Approximate values from a learned model.

When Pd7La (No. 225) is calculated with ML-r²SCAN, the shear modulus is 35.8 GPa.